barium titanium fluoride BaTiF5 (Immm, #71)
functional: ML-r2SCAN
conduction-band effective mass: 10.3 m_e

monolayer ZrS3 on HfN(100)
functional: ML-r2SCAN+rVV10 with HSE06 band edges
remark: this method failed a lab check
Schottky barrier height for electrons: 0.14 eV

zirconium manganese silicide Zr2Mn2Si3 (Pm, #6)
functional: ML-r2SCAN
free-carrier plasma frequency: 1.63 eV

Ba5U2ZnSO13 (P1, #1), hydrogen at an interstitial site
functional: ML-r2SCAN with HSE06 band edges
remark: further charges may be stable
(+/0) CTL above the VBM: 2.10 eV

glassy In10Te19Se71
functional: ML-r2SCAN+rVV10
remark: a learned potential made the glass
energy of formation from the elements: -0.05 eV per atom

In2GeSe (I-42d, #122), (001)-oriented surface, from the bulk band edges
functional: ML-HSE06
ionization energy: 4.88 eV

AgTaxSb1−xO3 (x = 0.75)/Ba0.5Sr0.5Hf0.25Ti0.75O3 interface on a (001) BaTiO3 substrate
functional: an ML model of a dielectric-dependent hybrid + SOC
remark: this method failed a lab check
conduction band lineup (second layer measured from the first layer): -0.16 eV

Zr7NbSi4C4 (Fm-3m, #225)
functional: ML-r2SCAN
free-carrier plasma frequency: 2.91 eV

zinc(10-10)/ML MoSi2N4 junction
functional: ML-r2SCAN+rVV10 with HSE06 band edges
remark: this method failed a lab check
Schottky barrier height for electrons: 0.55 eV

cubic tantalum nitride (100) on InGaP2(100) [zincblende (110)]
functional: ML-r2SCAN+rVV10 with HSE06 band edges
remark: this method failed a lab check
Schottky barrier height for electrons: 1.07 eV

Ba3Yb2O5Cl2 (I4/mmm, #139)
functional: ML-r2SCAN
rigidity modulus: 38.8 GPa

Ag4AuIn (C2/m)
functional: ML-r2SCAN
estimated E_g: 0.00 eV